Estimated by a model fitted to DFT

{"formula": "2H-WS2", "case": "Be interstitial next to a H interstitial", "xc": "ML-predicted DFT-HSE06", "binding energy (positive if they attract) (between neutral defects) [eV]": 1.45}
{"formula": "monoclinic HfO2", "case": "Mg substitutional on Hf next to a Mn interstitial", "xc": "ML-DFT-HSE06", "binding energy (positive if they attract) (Mg_Hf(0) + Mn_i(+3) → Mg_Hf–Mn_i(+3)) [eV]": 3.06}
{"formula": "rutile GeO2", "sg": "P42/mnm", "case": "Al on Ge's site next to Si on Ge's site", "xc": "ML-estimated DFT-HSE06", "binding energy (positive if they attract) (between neutral defects) [eV]": 0.14}
{"formula": "ordered Hf0.5Zr0.5O2", "sg": "Pc", "case": "W substitutional on Hf next to a Zr vacancy defect, an ordered alloy", "xc": "ML-DFT-HSE06", "binding energy (positive if they attract) (W_Hf(-1) + v_Zr(-4) → W_Hf–v_Zr(-5)) [eV]": -0.32}
{"formula": "diamond (C)", "case": "Cu interstitial next to a K interstitial", "xc": "estimated DFT-HSE06", "binding energy (positive if they attract) (Cu_i(-1) + K_i(+1) → Cu_i–K_i(0)) [eV]": 2.18}
{"formula": "zinc-blende ZnSe", "sg": "F-43m", "case": "C on Se's site next to N on Se's site", "xc": "surrogate DFT-HSE06", "binding energy (positive if they attract) (C_Se(+2) + N_Se(-1) → C_Se–N_Se(+1)) [eV]": 1.52}
{"formula": "alpha-Al2O3", "case": "Cl substitutional on O next to a P substitutional on Al", "xc": "ML-estimated DFT-HSE06", "binding energy (positive if they attract) (Cl_O(+1) + P_Al(0) → Cl_O–P_Al(+1)) [eV]": 0.77}
{"formula": "GaAs", "case": "P substitutional on As next to a Sc substitutional on Ga", "xc": "ML-DFT-HSE06", "binding energy (positive if they attract) (between neutral defects) [eV]": 0.13}